According to ML-r2SCAN+U and HSE06, K2Mn(CO3)2 in Pmn21 has an ε_inf of 2.45.